Machine-learning estimates, not calculations

## zinc-blende ZnS, C–Ga defect pair (C(Zn)–Ga(Zn))
ML-HSE06 results
remark: shallow levels aren't counted
(3+/1+) charge transition level above the VBM: 1.18 eV

## anatase TiO2, migration of the Mo interstitial, q = +6
surrogate HSE06 results
migration barrier: 2.33 eV

## beta-Si3N4, Ge–Sn defect pair (Ge(Si)–Sn(Si))
ML-HSE06 results
remark: shallow levels aren't counted
(0/2-) charge transition level above the VBM: 4.2 eV

## tetragonal SrTiO3, migration of the Cl interstitial, q = +3
ML-HSE06 results
migration barrier: 1.79 eV

## wurtzite GaN, Fe–Re defect pair (Fe(Ga)–Re(Ga))
surrogate HSE06 results
pair binding energy (positive = bound) for E_F at the CBM: 0.25 eV

## hexagonal La2O3, B–vacancy defect pair (B(La)–Vac(O))
ML-estimated HSE06 results
pair binding energy (positive = bound) for B(La)^2- + Vac(O)^1- -> (B(La)-Vac(O))^3-: 0.77 eV

## hexagonal BN, C–K defect pair (C(B)–K(i))
ML-predicted HSE06 results
pair binding energy (positive = bound) for C(B)^0 + K(i)^1+ -> (C(B)-K(i))^1+: 0.3 eV

## zircon-type HfSiO4, As–vacancy defect pair (As(Si)–Vac(O))
ML-predicted HSE06 results
remark: shallow levels aren't counted
(1-/2-) charge transition level above the VBM: 5.94 eV

## Si-I, Cr–N defect pair (Cr(Si)–N(i))
ML-estimated HSE06 results
remark: shallow levels aren't counted
acceptor ionization energy (0/1-): 1.09 eV

## monoclinic HfO2, N–vacancy defect pair (N(O)–Vac(O))
ML-HSE06 results
remark: shallow levels aren't counted
(1-/2-) charge transition level above the VBM: 5.57 eV

## β-Ga2O3 in C2/m, O–Li defect pair (O(Ga)–Li(i))
ML-HSE06 results
remark: shallow levels aren't counted
(1+/0) charge transition level above the VBM: 2.34 eV

## wurtzite AlN in P63mc, Nb on Al's site next to S on N's site
ML-estimated HSE06 results
pair binding energy (positive = bound) for Nb(Al)^1+ + S(N)^1+ -> (Nb(Al)-S(N))^2+: -0.32 eV

## cubic Y2O3 in Ia-3, Ca on Y's site next to La on Y's site
estimated HSE06 results
pair binding energy (positive = bound) for E_F at the CBM: 0 eV

## zinc-blende CdTe, Br–vacancy pair moving on the Te sublattice, q = +3
ML-predicted HSE06 results
migration barrier: 1.1 eV

## alpha-quartz GeO2, F–Te defect pair (F(O)–Te(O))
surrogate HSE06 results
pair binding energy (positive = bound) for F(O)^1+ + Te(O)^0 -> (F(O)-Te(O))^1+: 0.76 eV

## cubic C in Fd-3m, Si–Cr defect pair (Si(C)–Cr(i))
surrogate HSE06 results
pair binding energy (positive = bound) for neutral pair from neutral constituents: 0.79 eV

## alpha-quartz SiO2 in P3221, P on Si's site next to S on O's site
surrogate HSE06 results
pair binding energy (positive = bound) for P(Si)^1+ + S(O)^1+ -> (P(Si)-S(O))^2+: -1.28 eV

## wurtzite ZnO, migration of the Fe interstitial, q = +2
ML-predicted r2SCAN results
migration barrier: 0.84 eV

## rutile SnO2, migration of the Ge interstitial, q = +2
estimated r2SCAN results
migration barrier: 1.05 eV

## 3C-SiC in F-43m, pair made of C on the Si site and a vanadium-for-Si substitution
ML-HSE06 results
remark: shallow levels aren't counted
(0/1-) charge transition level below the CBM: 0.22 eV

## sphalerite ZnTe, O–P defect pair (O(Te)–P(Te))
ML-HSE06 results
pair binding energy (positive = bound) for O(Te)^0 + P(Te)^1- -> (O(Te)-P(Te))^1-: 0.09 eV

## 2H-WSe2 in P63/mmc, P on Se's site next to S on Se's site
surrogate HSE06 results
remark: shallow levels aren't counted
(0/1-) charge transition level below the CBM: 1.33 eV

## zinc-blende InP in F-43m, Re–Ni defect pair (Re(In)–Ni(i))
surrogate HSE06 results
remark: shallow levels aren't counted
(1+/0) charge transition level above the VBM: 0.99 eV

## zinc-blende GaAs in F-43m, As on Ga's site next to Ca on Ga's site
estimated HSE06 results
pair binding energy (positive = bound) for As(Ga)^0 + Ca(Ga)^1- -> (As(Ga)-Ca(Ga))^1-: 0.17 eV

## wurtzite BeO, pair made of the K interstitial and the vanadium interstitial
ML-predicted HSE06 results
remark: shallow levels aren't counted
(1-/2-) charge transition level above the VBM: 8.62 eV

## bixbyite In2O3 in Ia-3, interstitial Cu next to interstitial Cu
ML-predicted HSE06 results
pair binding energy (positive = bound) for E_F at the CBM: 0.1 eV

## cuprite Cu2O, Fe–Ge defect pair (Fe(Cu)–Ge(Cu))
estimated HSE06 results
pair binding energy (positive = bound) for E_F at the VBM: -0.42 eV

## rhombohedral LaAlO3, B–Zn defect pair (B(La)–Zn(La))
estimated HSE06 results
remark: shallow levels aren't counted
(3-/4-) charge transition level above the VBM: 5.13 eV

## corundum (Al2O3), In–S defect pair (In(Al)–S(O))
estimated HSE06 results
pair binding energy (positive = bound) for In(Al)^0 + S(O)^1+ -> (In(Al)-S(O))^1+: 0.33 eV

## Ge-I, C–Ge defect pair (C(Ge)–Ge(i))
ML-estimated HSE06 results
pair binding energy (positive = bound) for C(Ge)^0 + Ge(i)^2+ -> (C(Ge)-Ge(i))^2+: 0.84 eV

## tetragonal SnO, migration of the Hf interstitial, q = 0
surrogate r2SCAN results
migration barrier: 1.34 eV

## zinc-blende GaSb in F-43m, Al–Y defect pair (Al(Ga)–Y(Ga))
ML-HSE06 results
pair binding energy (positive = bound) for neutral pair from neutral constituents: 0.02 eV